Estimates, from a fitted model

For each compound: ML-estimated bandgap [eV]; ML-estimated temperature of fusion [K]; ML-estimated highest optical phonon frequency [cm⁻¹]
Cs2PdI5.52Br0.48 1.08 662 207
NaGaGe3S8 3.12 951 462
CaCeAsHO5 3.22 1502 1585
Na2ZnSn2O6 3.53 1501 714
SrSn1.75Si5.25P10 1.14 1238 546
LiGeB6 2.28 1910 975
Ir0.72Sn0.28S2 1.34 1482 414
HfGe2Se6 (P-3m1) 1.19 1092 294
Cd0.32Ba0.68Se 2.59 1490 182
WMo0.95S0.05O4 (Cmmm) 1.01 1894 770
P14H4Te5S2 (P-1) 1.62 609 1727
SrTaPO2 1.27 2057 658
Na2Lu2GeS6 3.07 1305 412
B2Co2SiO7 3.97 1494 1297
Cu2ZnGe2O7 2.99 1531 852
Cu2Sn(AsS3)2 1.40 789 392
lead(IV) iodide 1.64 518 156
Al0.97In0.03As0.533Sb0.467 (F-43m) 1.65 1431 372
In0.09Ga0.9As0.1P0.91 2.16 1454 380
Sr6Ru2N6O 0.57 1526 847
Li2ZnSnO4 4.00 1640 658
CsCl0.1Br0.9 7.00 889 92.7
SbSeBr0.8Cl0.2 1.83 660 242
Tl2S2.7Se0.3 (Cc) 1.46 652 382
K0.2Cs1.8GeS3 (C2/m) 3.13 928 459
Sr2Rb2Si2O7 6.14 1536 959
Ge0.36Pb0.64Se 0.47 1009 144
Ba0.9Ca0.1Si2 1.16 1433 491
In2Zn0.8Hg0.2Se4 1.67 1276 225
BiSI0.6F0.4 1.45 841 347
ZrHPb3Se2Cl7 2.62 741 894
Al0.6B0.4N 5.91 1931 1084